Machine-learning estimates, not calculations

At the ML-estimated r²SCAN+rVV10 level, Pca21 ZrO2(110) on I-42d CuAlS2(110) shows a work of separation W_sep of 1.62 J/m2. According to ML-estimated r²SCAN+rVV10, a PtSb(101̄0)/zinc silicon arsenide (110) junction (remark: this method failed a lab check: work of separation) has a work of separation W_sep of 1.31 J/m2. At the ML-estimated r²SCAN+rVV10 level, a LuRh₂(110)/Ti₂InN(0001) junction shows a work of separation W_sep of 4.76 J/m2. According to ML-estimated r²SCAN+rVV10, P42/n Hf3Ge(110) on R-3c LaAlO3(11-20) (remark: this method failed a lab check: work of separation) has a work of separation W_sep of 2.3 J/m2. According to ML-estimated r²SCAN+rVV10, Cmcm LaRh(010) on R-3m Bi(0001) has a work of separation W_sep of 1.45 J/m2. According to ML-estimated r²SCAN+rVV10, an ytterbium(111)/V₂GaC(0001) junction has a work of separation W_sep of 2.67 J/m2. According to ML-estimated r²SCAN+rVV10, a ScRh₃(110)/NdPt₂(110) junction has a work of separation W_sep of 4.16 J/m2. At the ML-estimated r²SCAN+rVV10 level, the cadmium(0001)–Si-terminated W5Si3-type pentamolybdenum trisilicide (110) interface (remark: this method has passed no lab check, and failed one on pairs that react) shows a work of separation W_sep of 1.36 J/m2. According to ML-estimated r²SCAN+rVV10, Fm-3m HoS(100) on F-43m BeTe(110) (remark: this method failed a lab check: work of separation) has a work of separation W_sep of 0.73 J/m2. At the ML-estimated r²SCAN+rVV10 level, a TaNi₂(001)/vanadium nitride (100) junction shows a work of separation W_sep of 3.09 J/m2. At the ML-estimated r²SCAN+rVV10 level, a HoTl(111)/silver iodide (111)B junction (remark: this method failed a lab check: work of separation) shows a work of separation W_sep of 1.4 J/m2. At the ML-estimated r²SCAN+rVV10 level, R-3m Y2C(0001) on Pna21 CdP2(100) (remark: this method failed a lab check: work of separation) shows a work of separation W_sep of 1.78 J/m2. According to ML-estimated r²SCAN+rVV10, an arsenic(0001)/titanium aluminide (001) junction has a work of separation W_sep of 2.89 J/m2. At the ML-estimated r²SCAN+rVV10 level, the lanthanum(001)–Al-terminated 211 MAX-type vanadium aluminum carbide (0001) interface (remark: this method has passed no lab check, and failed one on pairs that react) shows a work of separation W_sep of 2.24 J/m2. According to ML-estimated r²SCAN+rVV10, a cobalt digermanide (110)/copper indium diselenide (110) junction (remark: this method failed a lab check: work of separation) has a work of separation W_sep of 1.35 J/m2. According to ML-estimated r²SCAN+rVV10, a Nb₂AlC(0001)/ruthenium dioxide (101) junction has a work of separation W_sep of 5.26 J/m2. According to ML-estimated r²SCAN+rVV10, a silver(111)/monoclinic bismuth vanadate (110) junction (remark: this method failed a lab check: work of separation) has a work of separation W_sep of 0.68 J/m2. According to ML-estimated r²SCAN+rVV10, a copper dialuminide (101)/magnesium aluminate (110) junction (remark: this method failed a lab check: work of separation) has a work of separation W_sep of 1.26 J/m2. According to ML-estimated r²SCAN+rVV10, a palladium thiophosphate (0001)/lithium telluride (111) junction has a work of separation W_sep of 0.13 J/m2. At the ML-estimated r²SCAN+rVV10 level, Cmmm Nb5B6(010) on R-3m Th3N4(0001) (remark: this method failed a lab check: work of separation) shows a work of separation W_sep of 3.18 J/m2. At the ML-estimated r²SCAN+rVV10 level, a sodium(110)/aluminum carbide (0001) junction (remark: this method failed a lab check: work of separation) shows a work of separation W_sep of 0.56 J/m2. At the ML-estimated r²SCAN+rVV10 level, the nickel monoaluminide (110)–ilmenite-type zinc metatitanate (101̄4) interface (remark: this method failed a lab check: a work of adhesion's change between two substrates) shows a work of separation W_sep of 1.71 J/m2. According to ML-estimated r²SCAN+rVV10, a β-Co(111)/platinum(II) sulfide (110) junction (remark: this method failed a lab check: work of separation) has a work of separation W_sep of 2.5 J/m2. At the ML-estimated r²SCAN+rVV10 level, a molybdenum phosphide (0001)/Ni₃Sn₄(001) junction shows a work of separation W_sep of 3.99 J/m2. At the ML-estimated r²SCAN+rVV10 level, a tantalum arsenide (001)/tantalum hemicarbide (0001) junction shows a work of separation W_sep of 4.59 J/m2. According to ML-estimated r²SCAN+rVV10, P6/mmm SrPd5(0001) on Fm-3m TaC(100) has a work of separation W_sep of 2.93 J/m2. At the ML-estimated r²SCAN+rVV10 level, a HoHg(111)/MgAl₂Se₄(0001) junction (remark: this method failed a lab check: work of separation) shows a work of separation W_sep of 0.94 J/m2. At the ML-estimated r²SCAN+rVV10 level, a ThNi₂(101̄1)/zirconium silicon selenide (001) junction shows a work of separation W_sep of 1.35 J/m2. At the ML-estimated r²SCAN+rVV10 level, a gold(100)/tungsten diselenide (0001) junction (remark: this method failed a lab check: work of separation) shows a work of separation W_sep of 0.79 J/m2. According to ML-estimated r²SCAN+rVV10, a TiRu(100)/calcium fluoride (110) junction (remark: this method failed a lab check: work of separation) has a work of separation W_sep of 0.87 J/m2. At the ML-estimated r²SCAN+rVV10 level, a niobium-tin(110)/LaPd₃(111) junction shows a work of separation W_sep of 3.24 J/m2. At the ML-estimated r²SCAN+rVV10 level, a Ta₃Al₂C(110)/Ba₃As₁₄(010) junction (remark: this method failed a lab check: work of separation) shows a work of separation W_sep of 2.22 J/m2.